Estimated by a model fitted to DFT

zinc-blende CdTe [F-43m], As on Te's site next to P on Te's site
functional: surrogate HSE06
binding energy for E_F pinned at mid-gap: -0.16 eV

monoclinic HfO2, La at a site normally held by Hf as a nearest neighbour of an extra N atom between lattice sites
functional: surrogate HSE06
charge-conserving binding energy for La_Hf(0) + N_i(+3) → La_Hf–N_i(+3): 0.79 eV

zinc-blende GaAs [F-43m], H interstitial next to Ca at a site normally held by Ga
functional: ML-estimated HSE06
binding energy in the neutral charge state: 2.14 eV

rutile SnO2, Sb_Sn substitution beside copper substituting for tin
functional: ML-estimated HSE06
energy released by the reaction Cu_Sn(-1) + Sb_Sn(+1) → Cu_Sn–Sb_Sn(0): 0.64 eV

alpha-quartz SiO2 [P3221], nearest-neighbour pair of one Fe atom in place of a host Si atom and a single F atom replacing O
functional: surrogate HSE06
binding energy (Fermi level at the valence band's top): -0.11 eV

β-Si3N4 [P63/m], B_Si substitutional defect and Zn occupying one Si site on neighbouring sites
functional: ML-estimated HSE06
energy gain upon B_Si(0) + Zn_Si(0) → B_Si–Zn_Si(0): 0.69 eV

bulk hexagonal BN, W on B's site next to interstitial F
functional: estimated HSE06
binding energy of the complex formed via W_B(0) + F_i(-1) → W_B–F_i(-1): 1.32 eV

zinc-blende GaP [F-43m], Sn at a site normally held by Ga and one C atom in an interstitial position side by side
functional: ML-predicted HSE06
charge-neutral pair binding energy: 1.34 eV

diamond, In_C-S_C complex
functional: estimated HSE06
reaction energy gain for In_C(-1) + S_C(+2) → In_C–S_C(+1): 2.82 eV

wurtzite GaN [P63mc], interstitial Li beside Hf substituting for Ga
functional: ML-HSE06
energy released by the reaction Hf_Ga(+1) + Li_i(+1) → Hf_Ga–Li_i(+2): -0.39 eV

monoclinic Ga2O3, titanium replacing a gallium atom beside a tantalum atom occupying a gallium site
functional: estimated HSE06
charge-neutral pair binding energy: 0.08 eV

4H-SiC, Cu_i interstitial paired with interstitial N
functional: surrogate HSE06
binding energy (positive if they attract) (Fermi level at the conduction band's bottom): 0.86 eV

monoclinic ZrO2, Ag on Zr's site next to Nb on Zr's site
functional: ML-predicted HSE06
charge-conserving binding energy for Ag_Zr(-3) + Nb_Zr(+1) → Ag_Zr–Nb_Zr(-2): 0.82 eV

wurtzite ZnO, Be on Zn's site next to Cd on Zn's site
functional: ML-HSE06
binding energy (positive if they attract) (Be_Zn(0) + Cd_Zn(0) → Be_Zn–Cd_Zn(0)): 0.13 eV

bixbyite In2O3, gallium at an indium site paired with substitutional iodine on the oxygen sublattice
functional: ML-predicted HSE06
E_B (neutral): 0.63 eV

alpha-Al2O3, complex of Ta substituting for Al and an interstitial O atom at nearest-neighbour separation
functional: surrogate HSE06
complex binding energy with E_F at mid-gap: 2.92 eV